# Predictions of a model fitted to DFT for known or invented materials (not simulated directly)

Task: estimate the ML-r2SCAN+rVV10 result for monoclinic K2LaSbTe4 (P2/m).
Answer: hole mass 0.99 m_e

Task: estimate the ML-r2SCAN+rVV10 result for ZrSnBr6 (C2/m).
Answer: hole mass 0.83 m_e

Q: What does ML-r2SCAN+rVV10 give for Si2H20C10N2O2F3 (P21/c)?
A: The hole mass is 11.0 m_e.

Task: estimate the ML-r2SCAN+rVV10 result for monoclinic Na4HfO4 (C2/m).
Answer: hole mass 6.6 m_e

Q: What does ML-r2SCAN+rVV10 give for monoclinic SiTe2Se2 (P2_1)?
A: The hole mass is 1.08 m_e.

Q: What does ML-r2SCAN+rVV10 give for orthorhombic ScOCl (scandium oxychloride) (Ama2)?
A: The hole mass is 1.74 m_e.

Task: estimate the ML-r2SCAN result for orthorhombic Fe4OTe5 (Pmc2_1).
Answer: hole mass 1.31 m_e

Q: What does ML-r2SCAN+rVV10 give for FrLiZnS2 (I-4m2)?
A: The hole mass is 1.48 m_e.

Q: What does ML-r2SCAN+rVV10 give for orthorhombic Pb3ZrO5 (Pmma)?
A: The hole mass is 1.32 m_e.

Task: estimate the ML-r2SCAN+rVV10 result for monoclinic LiV3Sn2Br12 (Pc).
Answer: hole mass 8.6 m_e

Task: estimate the ML-r2SCAN result for orthorhombic ordered In0.875Al0.125As (Immm).
Answer: hole mass 0.41 m_e

Q: What does ML-r2SCAN give for orthorhombic Rb3Pt2O4 (Cmcm)?
A: The hole mass is 5.5 m_e.